Properties predicted by machine learning (not first-principles results)

| compound | space group | functional | modulus of rigidity [GPa] |
|---|---|---|---|
| Ba$_2$Mg$_5$Ag$_3$ | Ibam, no. 72 | ML-r²SCAN | 10.5 |
| Ag4InGa2 | Cmmm | ML-r²SCAN | 21.7 |
| CrCoAs$_2$ | Pmn2$_1$, no. 31 | ML-r²SCAN | 70 |
| Mn$_2$Rh$_9$Cu | P4/mmm, no. 123 | ML-r²SCAN | 110 |
| NiCu$_4$Zn | P$\bar{6}$, no. 174 | ML-r²SCAN | 56 |
| Cs2Na4Co3F18 | Fm-3m | ML-r²SCAN+U | 16.1 |
| Pd3SnS8 | P-42m | ML-r²SCAN+rVV10 | 19.7 |
| Ti5Co4 | P-3m1 | ML-r²SCAN | 70 |
| SrAl$_6$Ga$_2$ | P4/mmm, no. 123 | ML-r²SCAN | 29.7 |
| Pd$_6$Cu$_5$Ge | C2/m, no. 12 | ML-r²SCAN | 52 |
| MgCoO2 | P4/mmm | ML-r²SCAN+U | 106 |
| Ca2Co3O8 | R-3m | ML-r²SCAN | 63 |
| Pd3NiHf3Ga | R3 | ML-r²SCAN | 41.9 |
| HfMn$_7$Co$_{16}$Si$_8$ | Pm, no. 6 | ML-r²SCAN | 120 |
| LiCaN | Pmma, no. 51 | ML-r²SCAN | 38.4 |
| YCdAsSe | Pnma, no. 62 | ML-r²SCAN+rVV10 | 29.6 |
| BaNi$_3$Ga$_2$ | P6/mmm, no. 191 | ML-r²SCAN | 48.6 |
| VNaIn$_2$O$_6$ | P$\bar{6}$m2, no. 187 | ML-r²SCAN+U | 38.5 |
| FeRh$_4$Al$_2$B | Amm2, no. 38 | ML-r²SCAN | 90 |
| SrAu$_3$Al$_2$ | Cmcm, no. 63 | ML-r²SCAN | 28.8 |
| BaZrSiN$_3$ | Cmce, no. 64 | ML-r²SCAN | 67 |
| SrZr$_4$CN$_2$O$_2$ | R$\bar{3}$m, no. 166 | ML-r²SCAN | 123 |
| GaSiNi$_4$As$_3$Rh$_2$ | P4/m, no. 83 | ML-r²SCAN | 56 |
| Ba3Ag4Cd2 | C2/m | ML-r²SCAN | 11.6 |